At the ML-r2SCAN+U level, Yb2V2O7 (Fd-3m) shows an unscreened plasma frequency of 0.63 eV.

According to ML-r2SCAN, Au1 In3 Sc1 (P2_1/m) has an unscreened plasma frequency of 3.94 eV.

At the ML-r2SCAN, from the Fermi surface level, Li2Hf6TiS14 (C2/m) shows a mean plasma energy ħω_p of 1.26 eV.

At the ML-r2SCAN level, Ge6 La3 Rh8 Sn3 (I4mm) shows an unscreened plasma frequency of 3.01 eV.

According to ML-r2SCAN, Fe3 Mg2 Ni1 Si8 Sn6 (R-3m) has an unscreened plasma frequency of 2.79 eV.

At the ML-r2SCAN level, Cu1 Ga1 Rh2 (P4/mmm) shows an unscreened plasma frequency of 5.55 eV.

At the ML-r2SCAN level, Al8 Co4 La1 Pt1 (P4/mmm) shows an unscreened plasma frequency of 3.68 eV.

According to ML-r2SCAN, from the Fermi surface, Tm2AlC (P63/mmc) has a mean plasma energy ħω_p of 3.45 eV.

According to ML-r2SCAN, ZrMo3C (Pm-3m) has an unscreened plasma frequency of 4.60 eV.

At the ML-r2SCAN level, Al3 Ca8 In3 Ni8 (Cmcm) shows an unscreened plasma frequency of 2.66 eV.

At the ML-r2SCAN level, Ag4 Ca3 Ge4 (P4/m) shows an unscreened plasma frequency of 3.98 eV.

According to ML-r2SCAN, Ag6 La1 Mg6 (Immm) has an unscreened plasma frequency of 4.24 eV.

At the ML-r2SCAN level, Ba1 Ga4 Ir1 Rh2 (R-3m) shows an unscreened plasma frequency of 3.82 eV.

At the ML-r2SCAN level, Mg13 Ti3 (R-3m) shows an unscreened plasma frequency of 2.79 eV.

At the ML-r2SCAN level, Cd1 Cs4 O3 Rb4 (P-62m) shows an unscreened plasma frequency of 1.52 eV.

At the ML-r2SCAN level, Al4 Sc1 Ti1 (F-43m) shows an unscreened plasma frequency of 2.70 eV.

According to ML-r2SCAN, Co1 Pt2 Zn5 (P4/nmm) has an unscreened plasma frequency of 4.97 eV.

At the ML-r2SCAN level, Bi2 Ge1 Nb3 Sb6 Ti12 (P4/mbm) shows an unscreened plasma frequency of 2.08 eV.

According to ML-r2SCAN+rVV10, from the Fermi surface, In1 Mg1 Si1 (Pnma) has a mean plasma energy ħω_p of 5.48 eV.

At the ML-r2SCAN level, Cr4 Ge6 Ir7 (Im-3m) shows an unscreened plasma frequency of 2.19 eV.

According to ML-r2SCAN, Cr4 Fe3 Ir3 Ti2 (R-3m) has an unscreened plasma frequency of 2.25 eV.

At the ML-r2SCAN level, Ga1 Ge3 Zr4 (Pm) shows an unscreened plasma frequency of 3.14 eV.

According to ML-r2SCAN+rVV10, Ca2 S9 Sc6 Te1 (C2) has an unscreened plasma frequency of 2.69 eV.

According to ML-r2SCAN+rVV10, Bi3 Ca7 N2 (Cmmm) has an unscreened plasma frequency of 2.15 eV.